Machine-learning estimates, not calculations

## Pm-3m MgPd(100) on Fm-3m HfB12(111)
ML-r²SCAN+rVV10 results
separation work: 3.55 J m⁻²

## Pnma PdGe(101) on I4/mcm Mo2B(101)
ML-r²SCAN+rVV10 results
separation work: 3.59 J m⁻²

## IrGe(001) [Pnma] on a NbP(001) [I4$_{1}$md] substrate
ML-r²SCAN+rVV10 results
separation work: 3.79 J m⁻²

## Co$_{2}$Si(100) [Pnma] on a HfSi(210) [Pnma] substrate
ML-r²SCAN+rVV10 results
separation work: 4.24 J m⁻²

## Sr$_{4}$As$_{2}$O(001) [I4/mmm] on a GdVO$_{4}$(110) [I4$_{1}$/amd] substrate
ML-r²SCAN+rVV10 results
separation work: 0.85 J m⁻²

## NiSb(0001) [P6$_{3}$/mmc] on an YCrO$_{3}$(110) [Pnma] substrate
ML-r²SCAN+rVV10 results
remark: this method failed a lab check: work of separation
separation work: 1.87 J m⁻²

## P63/mmc Er(0001) on Pm-3m Ti3AlC(111)
ML-r²SCAN+rVV10 results
separation work: 3.74 J m⁻²

## HfC(100) [Fm-3m] on a Hf$_{2}$Si(001) [I4/mcm] substrate
ML-r²SCAN+rVV10 results
separation work: 3.66 J m⁻²

## GaSb(111)A [F-43m] on a MoSe$_{2}$(0001) [P6$_{3}$/mmc] substrate
ML-r²SCAN+rVV10 results
separation work: 0.27 J m⁻²

## Fm-3m Au(111) on P-3m1 Ge2Sb2Te5(0001)
ML-r²SCAN+rVV10 results
remark: this method failed a lab check: work of separation
separation work: 0.72 J m⁻²

## Nb$_{3}$Si$_{2}$(110) [P4/mbm] on an YbPd(110) [Pm-3m] substrate
ML-r²SCAN+rVV10 results
separation work: 3.36 J m⁻²

## Pm-3m HfIr3(110) on I4/m Hf5Te4(110)
ML-r²SCAN+rVV10 results
separation work: 3.23 J m⁻²